ML estimates.

compound, space group, system, method, remark, result
tetragonal Yb7InAg2Te10, P4/m, -, ML-GGA-PBEsol, -, electron-phonon resistivity at 300 K 65 micro-ohm cm
tetragonal TiIn2S4, P4/nnc, -, ML-r2SCAN and r2SCAN+rVV10, -, static ε_r 19.8
c-BN(001)/CuAl2 interface, -, -, ML-r²SCAN, -, interface energy per unit area 2.46 J/m²
Ag2CdSnS4, Pna21, -, ML-r²SCAN, -, high-frequency dielectric constant ε_∞ (r2SCAN) 6.53
orthorhombic GaUCl6, Ibam, -, ML-r2SCAN+rVV10, -, average electron effective mass 13.6 m_e
CeS2, P-62m, -, ML-GGA-PBEsol, -, bulk modulus B 90 GPa
Ra4GeSiS8, Pmc21, -, ML-r2SCAN+rVV10, -, average electron effective mass 0.78 m_e
orthorhombic K2AgVSe4, Fddd, "Va(Se) (q = 0), Se-rich growth conditions", ML-r2SCAN+rVV10, -, defect formation enthalpy ΔH_f 2.42 eV
TiAl(101)/HfO2(100) (polar orthorhombic hafnia type), -, -, ML-r2SCAN+rVV10, this method failed a lab check, interfacial work of separation 1.99 J/m²
monoclinic K2Mn2CrO6, C2, -, ML-r2SCAN+U, -, predicted energy gap 1.36 eV
TlNiCu3O8, C2/m, -, ML-r2SCAN+U, -, average electron effective mass 1.43 m_e
GeTe(111) (Fm-3m) on a KSmS2(10-14) (R-3m) substrate, -, -, ML-r2SCAN+rVV10 with HSE06 band edges, 4f levels left out, hole barrier from GeTe into KSmS2 2.10 eV